β-Al0.25In0.5Ga1.25O3/β-Ga2O3 on a (001) β-Al1.25In0.5Ga0.25O3 substrate by an ML model of a dielectric-dependent hybrid with spin–orbit coupling (remark: this method failed a lab check) => electron barrier from the first layer into the second 0.16 eV
β-Al1.5In0.5O3/β-Al1.25Ga0.75O3 on a (001) β-Al0.75Ga1.25O3 substrate by an ML model of a dielectric-dependent hybrid with spin–orbit coupling (remark: this method failed a lab check) => electron barrier from the first layer into the second 0.39 eV
BaHf0.5Ge0.5O3/SrZrO3 on a (001) NaTaO3 substrate by an ML model of a dielectric-dependent hybrid with spin–orbit coupling (remark: this method failed a lab check) => electron barrier from the first layer into the second -0.74 eV
SrSnO3/SrTiO3 on a (001) Sr0.5Ca0.5Hf0.25Sn0.75O3 substrate by an ML model of a dielectric-dependent hybrid with spin–orbit coupling (remark: this method failed a lab check) => electron barrier from the first layer into the second -0.08 eV
β-AlIn0.5Ga0.5O3/β-Al0.5Ga1.5O3 on a (−201) β-Al0.5In0.5GaO3 substrate by an ML model of a dielectric-dependent hybrid with spin–orbit coupling (remark: this method failed a lab check) => electron barrier from the first layer into the second -0.13 eV
YInO3/KTa0.75Sb0.25O3 on a (001) LaScO3 substrate by an ML model of a dielectric-dependent hybrid with spin–orbit coupling (remark: this method failed a lab check) => electron barrier from the first layer into the second -1.09 eV
β-Al1.25Ga0.75O3/β-Al0.25In0.5Ga1.25O3 on a (001) β-Ga2O3 substrate by an ML model of a dielectric-dependent hybrid with spin–orbit coupling (remark: this method failed a lab check) => electron barrier from the first layer into the second -1.29 eV
LaInO3/Ca0.5Pb0.5Sn0.25Ti0.75O3 on a (001) BaZr0.75Hf0.25O3 substrate by an ML model of a dielectric-dependent hybrid with spin–orbit coupling (remark: this method failed a lab check) => electron barrier from the first layer into the second -1.45 eV
β-In0.25Ga1.75O3/β-Al1.5In0.5O3 on β-Al0.25Ga1.75O3(001) by an ML model of a dielectric-dependent hybrid with spin–orbit coupling (remark: this method failed a lab check) => electron barrier from the first layer into the second 0.96 eV
SrZr0.25Sn0.75O3/KNbO3 on a (001) NaTaO3 substrate by an ML model of a dielectric-dependent hybrid with spin–orbit coupling (remark: this method failed a lab check) => electron barrier from the first layer into the second -2.35 eV
PbSnO3/SrTiO3 on a (001) Ba0.5Pb0.5SnO3 substrate by an ML model of a dielectric-dependent hybrid with spin–orbit coupling (remark: this method failed a lab check) => electron barrier from the first layer into the second 0.03 eV
β-Al0.5In0.5GaO3/β-Al1.25In0.5Ga0.25O3 on a (010) β-Al0.75In0.5Ga0.75O3 substrate by an ML model of a dielectric-dependent hybrid with spin–orbit coupling (remark: this method failed a lab check) => electron barrier from the first layer into the second 0.49 eV
K0.5Ag0.5TaO3/Ca0.5Pb0.5Hf0.5Ge0.5O3 on KTaO3(001) by an ML model of a dielectric-dependent hybrid with spin–orbit coupling (remark: this method failed a lab check) => electron barrier from the first layer into the second 1.70 eV
NaTa0.5Sb0.5O3/K0.5Ag0.5TaO3 on LaAl0.75Ga0.25O3(001) by an ML model of a dielectric-dependent hybrid with spin–orbit coupling (remark: this method failed a lab check) => electron barrier from the first layer into the second -1.14 eV
β-In0.5Ga1.5O3/β-Al1.5In0.25Ga0.25O3 on a (010) β-Al0.25In0.25Ga1.5O3 substrate by an ML model of a dielectric-dependent hybrid with spin–orbit coupling (remark: this method failed a lab check) => electron barrier from the first layer into the second 1.41 eV
SrSn0.25Ti0.75O3/PbHfO3 on a (001) LaInO3 substrate by an ML model of a dielectric-dependent hybrid with spin–orbit coupling (remark: this method failed a lab check) => electron barrier from the first layer into the second 0.63 eV
β-In0.5Ga1.5O3/β-Al0.5Ga1.5O3 on a (010) β-Al0.5In0.25Ga1.25O3 substrate by an ML model of a dielectric-dependent hybrid with spin–orbit coupling (remark: this method failed a lab check) => electron barrier from the first layer into the second 0.92 eV
LaAl0.75Sc0.25O3/LaAlO3 on AgNbO3(001) by an ML model of a dielectric-dependent hybrid with spin–orbit coupling (remark: this method failed a lab check) => electron barrier from the first layer into the second -0.52 eV
β-Al0.75In0.5Ga0.75O3/β-AlIn0.25Ga0.75O3 on β-Ga2O3(−201) by an ML model of a dielectric-dependent hybrid with spin–orbit coupling (remark: this method failed a lab check) => electron barrier from the first layer into the second 0.43 eV
KNbO3/Ba0.5Sr0.5HfO3 on BaSnO3(001) by an ML model of a dielectric-dependent hybrid with spin–orbit coupling (remark: this method failed a lab check) => electron barrier from the first layer into the second 2.74 eV
β-Al1.5In0.5O3/β-AlIn0.25Ga0.75O3 on a (010) β-Ga2O3 substrate by an ML model of a dielectric-dependent hybrid with spin–orbit coupling (remark: this method failed a lab check) => electron barrier from the first layer into the second -0.19 eV
KTaO3/PbZr0.75Sn0.25O3 on a (001) Ca0.5Pb0.5Zr0.5Ge0.5O3 substrate by an ML model of a dielectric-dependent hybrid with spin–orbit coupling (remark: this method failed a lab check) => electron barrier from the first layer into the second 0.39 eV
CaGeO3/CaTiO3 on a (001) SrHfO3 substrate by an ML model of a dielectric-dependent hybrid with spin–orbit coupling (remark: this method failed a lab check) => electron barrier from the first layer into the second 0.61 eV
β-Al0.25In0.5Ga1.25O3/β-In0.5Ga1.5O3 on a (001) β-Al0.5In0.25Ga1.25O3 substrate by an ML model of a dielectric-dependent hybrid with spin–orbit coupling (remark: this method failed a lab check) => electron barrier from the first layer into the second -0.14 eV
LaScO3/PbZr0.75Sn0.25O3 on Ba0.5Sr0.5ZrO3(001) by an ML model of a dielectric-dependent hybrid with spin–orbit coupling (remark: this method failed a lab check) => electron barrier from the first layer into the second -1.95 eV
LaGaO3/La0.5Bi0.5InO3 on a (001) NdScO3 substrate by an ML model of a dielectric-dependent hybrid with spin–orbit coupling (remark: this method failed a lab check) => electron barrier from the first layer into the second -0.63 eV
β-Ga2O3/β-Al0.5In0.5GaO3 on β-Al0.5Ga1.5O3(010) by an ML model of a dielectric-dependent hybrid with spin–orbit coupling (remark: this method failed a lab check) => electron barrier from the first layer into the second -0.17 eV
β-Ga2O3/β-Al0.25Ga1.75O3 on a (001) β-Al1.5In0.5O3 substrate by an ML model of a dielectric-dependent hybrid with spin–orbit coupling (remark: this method failed a lab check) => electron barrier from the first layer into the second 0.19 eV
β-AlGaO3/β-AlIn0.5Ga0.5O3 on a (010) β-Al0.5In0.25Ga1.25O3 substrate by an ML model of a dielectric-dependent hybrid with spin–orbit coupling (remark: this method failed a lab check) => electron barrier from the first layer into the second -1.01 eV
K0.5Ag0.5NbO3/LaLuO3 on a (001) NdScO3 substrate by an ML model of a dielectric-dependent hybrid with spin–orbit coupling (remark: this method failed a lab check) => electron barrier from the first layer into the second 3.92 eV
KNb0.75Sb0.25O3/PbTiO3 on a (001) K0.5Na0.5NbO3 substrate by an ML model of a dielectric-dependent hybrid with spin–orbit coupling (remark: this method failed a lab check) => electron barrier from the first layer into the second 0.48 eV
Ba0.5Pb0.5TiO3/BaZr0.5Sn0.5O3 on SrTiO3(001) by an ML model of a dielectric-dependent hybrid with spin–orbit coupling (remark: this method failed a lab check) => electron barrier from the first layer into the second 2.81 eV